| Crystal | Symmetry | System | Method | Result |
|---|---|---|---|---|
| orthorhombic CsTbMgTe$_{3}$ | Cmcm, no. 63 | at 300 K | ML-r2SCAN+rVV10 | lattice thermal conductivity κ$_{pure}$ of isotopically pure material 1.07 W/m·K |
| triclinic NbV$_{10}$C$_{7}$O$_{36}$ | P1, no. 1 | at 300 K | ML-r2SCAN+U | lattice thermal conductivity κ$_{pure}$ of isotopically pure material 3.14 W/m·K |
| CuMgInTe3 | Cm | - | ML-r2SCAN+rVV10 | mean κ$_{lat}$ at room temperature with no phonon–isotope scattering (r2SCAN phonon BTE) 6.4 W/m·K |
| cubic CaGd$_{2}$O$_{4}$ | Fd$\bar{3}$m, no. 227 | at 300 K | ML-r2SCAN | lattice thermal conductivity κ$_{pure}$ of isotopically pure material 12.7 W/m·K |
| orthorhombic CdGa$_{2}$O$_{4}$ | I222, no. 23 | at 300 K | ML-r2SCAN | lattice thermal conductivity κ$_{pure}$ of isotopically pure material 7.4 W/m·K |
| tetragonal Ba$_{2}$SiO$_{4}$ | I$\bar{4}$2d, no. 122 | - | ML-r2SCAN+rVV10 | mean κ$_{lat}$ at room temperature with no phonon–isotope scattering (r2SCAN phonon BTE) 1.34 W/m·K |
| MnGaAlS4 | I-4 | - | ML-r2SCAN+rVV10 | mean κ$_{lat}$ at room temperature with no phonon–isotope scattering (r2SCAN phonon BTE) 10.7 W/m·K |
| monoclinic Fe$_{2}$Si$_{2}$O$_{7}$ | P2$_{1}$/c, no. 14 | - | ML-r2SCAN | mean κ$_{lat}$ at room temperature with no phonon–isotope scattering (r2SCAN phonon BTE) 6.9 W/m·K |